Q: What does ML-r²SCAN+rVV10 give for the In(101)/ML α-In2Se3 (tetrahedral In down) junction?
A: The unrelaxed separation energy per unit area is 0.3 J/m².

Q: What does ML-r²SCAN with hybrid band edges give for a film of a-Sc0.6P0.4O1.5 on Si (remark: a learned potential made the glass; this method failed a lab check)?
A: The conduction band discontinuity ΔEc (positive if higher in the insulator) is 2.4 eV.

Q: What does ML-DD-RSH-CAM give for N_S in triclinic AgZn3GaS5 (space group P1, No. 1) (remark: further charges may be stable)?
A: The (-1/0) level relative to the valence band maximum is 0.7 eV.

Task: estimate the ML-r²SCAN+rVV10 result for Ag(001)/Ti-ended TiB2(0001) (remark: this method failed a lab check).
Answer: reversible work per unit area to separate the interface into two free surfaces 3.3 J/m²

Q: What does ML-DFT (r2SCAN) give for tetragonal HfYAu2 (space group P4mm, No. 99)?
A: The rigidity modulus is 45 GPa.

Task: estimate the ML-DD-RSH-CAM result for v_O in orthorhombic CaTeO4 (space group Pbcn, No. 60) (remark: further charges may be stable).
Answer: (0/+1) level relative to the valence band maximum 3.3 eV

Task: estimate the ML-hybrid DFT (HSE06) result for MgSc2F8 (space group C2/m).
Answer: clamped-ion dielectric permittivity ε(∞) 2.3

Task: estimate the ML-r²SCAN+rVV10 result for amorphous Mg53Si29Ti18 oxide (remark: a learned potential made the glass).
Answer: formation energy -3.1 eV/atom